Properties predicted by machine learning for real and hypothetical materials.

Crystal & Symmetry & System & Functional & Remark & Ionization energy [eV] \\
\hline
AgB$_3$O$_5$(010) & Pna2$_1$, No. 33 & from the bulk band edges & ML-hybrid DFT (HSE06) & - & 8.06 \\
Sr6PN2I3 & C2/m & (112) surface, from the bulk band edges & ML-hybrid DFT (HSE06) & - & 4.05 \\
Be$_2$O$_{24}$Ta$_3$V$_7$(121) & Pbcn, No. 60 & from the bulk band edges & ML-hybrid DFT (HSE06) & - & 7.28 \\
Ga$_2$S$_2$Se$_2$Zn(100) & C2, No. 5 & from the bulk band edges & ML-hybrid DFT (HSE06) & - & 7.26 \\
Ho2ZnO4 & C2/m & (112) surface, from the bulk band edges & ML-hybrid DFT (HSE06) & 4f levels left out & 6.60 \\
MgTe$_3$Zn$_2$(100) & Cc, No. 9 & from the bulk band edges & ML-hybrid DFT (HSE06) & - & 5.94 \\
B$_6$F$_2$O$_{11}$Sr$_3$(001) & P2$_1$, No. 4 & from the bulk band edges & ML-hybrid DFT (HSE06) & - & 7.42 \\
Al$_2$O$_9$P$_2$Rb$_2$(110) & P$\bar{1}$, No. 2 & from the bulk band edges & ML-hybrid DFT (HSE06) & - & 7.98 \\
CuNaSeSnTe(102) & Pnma, No. 62 & from the bulk band edges & ML-DFT (r2SCAN) & - & 4.06 \\
MnN$_2$O$_4$·2H$_2$O(20$\bar{1}$) & C2/c, No. 15 & from the bulk band edges & ML-r2SCAN+U+rVV10 & - & 5.95 \\
GeO$_6$Sn$_2$(101) & P4$_2$22, No. 93 & from the bulk band edges & ML-hybrid DFT (HSE06) & - & 8.86 \\
HfO$_5$Y$_2$(110) & C2/c, No. 15 & from the bulk band edges & ML-r2SCAN+U & - & 6.50 \\
F$_6$FeY(11$\bar{2}$0) & R$\bar{3}$, No. 148 & from the bulk band edges & ML-DFT (r2SCAN) & - & 10.03 \\
CsO$_2$Sb(100) & P2$_1$/c, No. 14 & from the bulk band edges & ML-hybrid DFT (HSE06) & - & 4.79 \\
FrLiO$_3$Pb(111) & P2$_1$/m, No. 11 & from the bulk band edges & ML-hybrid DFT (HSE06) & - & 5.69 \\
Ca$_2$CrMgN$_4$(110) & Pmn2$_1$, No. 31 & from the bulk band edges & ML-DFT (r2SCAN) & - & 2.83 \\